Surrogate-model predictions

{"compound": "Zr₅Si₃(0001) grown on Co₂FeGa(111)", "method": "ML-predicted r2SCAN+rVV10", "work per unit area to separate the interface into two free surfaces [J m-2]": 4.16}
{"compound": "SrCuAs(10-10) grown on RbCaF₃(100)", "method": "ML-predicted r2SCAN+rVV10", "work per unit area to separate the interface into two free surfaces [J m-2]": 0.55}
{"compound": "Ti₃AlN(100) grown on Ra(100)", "method": "ML-predicted r2SCAN+rVV10", "work per unit area to separate the interface into two free surfaces [J m-2]": 0.91}
{"compound": "Pd₄S(110) grown on Ba₃SnO(100)", "method": "ML-predicted r2SCAN+rVV10", "work per unit area to separate the interface into two free surfaces [J m-2]": 2.66}
{"compound": "Fd-3m CoCr2O4(100) on Fm-3m Li2S(110)", "method": "ML-predicted r2SCAN+rVV10", "work per unit area to separate the interface into two free surfaces [J m-2]": 1.68}
{"compound": "NiB(111) grown on RhTe(10-10)", "method": "ML-predicted r2SCAN+rVV10", "work per unit area to separate the interface into two free surfaces [J m-2]": 0.82}
{"compound": "P213 RhSi(100) on R-3m PdCoO2(0001)", "method": "ML-predicted r2SCAN+rVV10", "work per unit area to separate the interface into two free surfaces [J m-2]": 4.54}
{"compound": "Cmc21 Ag2GeS3(010) on I41/amd HfSiO4(100)", "method": "ML-predicted r2SCAN+rVV10", "work per unit area to separate the interface into two free surfaces [J m-2]": 0.44}
{"compound": "ErMg(100) grown on SrMg₂As₂(0001)", "method": "ML-predicted r2SCAN+rVV10", "remark": "this method failed a lab check: work of separation", "work per unit area to separate the interface into two free surfaces [J m-2]": 1.52}
{"compound": "Ni₃Sn₄(100) grown on GdTaO₄(001)", "method": "ML-predicted r2SCAN+rVV10", "remark": "this method failed a lab check: work of separation", "work per unit area to separate the interface into two free surfaces [J m-2]": 1.19}
{"compound": "Fm-3m Pb(111) on Cmcm KCuO2(110)", "method": "ML-predicted r2SCAN+rVV10", "remark": "this method failed a lab check: work of separation", "work per unit area to separate the interface into two free surfaces [J m-2]": 0.54}
{"compound": "V₃S(110) grown on Pt₅Se₄(001)", "method": "ML-predicted r2SCAN+rVV10", "work per unit area to separate the interface into two free surfaces [J m-2]": 2.24}
{"compound": "Fm-3m LaTe(100) on Pnma GeS(100)", "method": "ML-predicted r2SCAN+rVV10", "remark": "this method failed a lab check: work of separation", "work per unit area to separate the interface into two free surfaces [J m-2]": 0.9}
{"compound": "TiIr₃(100) grown on V₈N(110)", "method": "ML-predicted r2SCAN+rVV10", "work per unit area to separate the interface into two free surfaces [J m-2]": 5.88}
{"compound": "Pb(111) on W2B(101) (CuAl2 structure)", "method": "ML-predicted r2SCAN+rVV10", "remark": "this method has passed no lab check, and failed one on pairs that react", "reversible work per unit area to separate the interface into two free surfaces [J m-2]": 2.32}
{"compound": "Pm-3m LuMg(111) on Pm-3m Fe4N(111)", "method": "ML-predicted r2SCAN+rVV10", "work per unit area to separate the interface into two free surfaces [J m-2]": 3.63}
{"compound": "BiTi₈O₇(010) grown on Pt₂Si(100)", "method": "ML-predicted r2SCAN+rVV10", "work per unit area to separate the interface into two free surfaces [J m-2]": 2.6}
{"compound": "Zn(10-10) grown on NaYS₂(0001)", "method": "ML-predicted r2SCAN+rVV10", "remark": "this method failed a lab check: work of separation", "work per unit area to separate the interface into two free surfaces [J m-2]": 0.44}
{"compound": "NbIr₃(110) grown on Pt(110)", "method": "ML-predicted r2SCAN+rVV10", "work per unit area to separate the interface into two free surfaces [J m-2]": 6.74}
{"compound": "TbMg(100) grown on ThRh₃(110)", "method": "ML-predicted r2SCAN+rVV10", "work per unit area to separate the interface into two free surfaces [J m-2]": 4.03}
{"compound": "PaAs(100) grown on Nb₃B₄(001)", "method": "ML-predicted r2SCAN+rVV10", "work per unit area to separate the interface into two free surfaces [J m-2]": 2.95}
{"compound": "RuAl(110) grown on CuS₂(110)", "method": "ML-predicted r2SCAN+rVV10", "work per unit area to separate the interface into two free surfaces [J m-2]": 2.71}
{"compound": "ZrGeO₄(001) grown on CuCrO₂(11-20)", "method": "ML-predicted r2SCAN+rVV10", "work per unit area to separate the interface into two free surfaces [J m-2]": 1.06}
{"compound": "Pm-3m ThRh3(110) on P63/mmc SrCuAs(10-12)", "method": "ML-predicted r2SCAN+rVV10", "remark": "this method failed a lab check: work of separation", "work per unit area to separate the interface into two free surfaces [J m-2]": 2.71}
{"compound": "YAg(111) grown on PdCoO₂(0001)", "method": "ML-predicted r2SCAN+rVV10", "work per unit area to separate the interface into two free surfaces [J m-2]": 4.79}
{"compound": "In(001) grown on LiBr(100)", "method": "ML-predicted r2SCAN+rVV10", "remark": "this method failed a lab check: work of separation", "work per unit area to separate the interface into two free surfaces [J m-2]": 0.28}
{"compound": "Sc₃InN(100) grown on NaCl(100)", "method": "ML-predicted r2SCAN+rVV10", "remark": "this method failed a lab check: work of separation", "work per unit area to separate the interface into two free surfaces [J m-2]": 0.42}
{"compound": "Cu(111) grown on MgCl₂(0001)", "method": "ML-predicted r2SCAN+rVV10", "remark": "this method failed a lab check: work of separation", "work per unit area to separate the interface into two free surfaces [J m-2]": 0.24}
{"compound": "TaP(001) grown on Sc₃InN(100)", "method": "ML-predicted r2SCAN+rVV10", "work per unit area to separate the interface into two free surfaces [J m-2]": 3.26}
{"compound": "Zr₃Al₃C₅(0001) grown on Cu₃Al(100)", "method": "ML-predicted r2SCAN+rVV10", "work per unit area to separate the interface into two free surfaces [J m-2]": 2.53}
{"compound": "SrSiO₃(100) grown on CaCN₂(01-12)", "method": "ML-predicted r2SCAN+rVV10", "work per unit area to separate the interface into two free surfaces [J m-2]": 0.78}
{"compound": "LaCu₂(10-11) grown on MoP₂(111)", "method": "ML-predicted r2SCAN+rVV10", "work per unit area to separate the interface into two free surfaces [J m-2]": 2.65}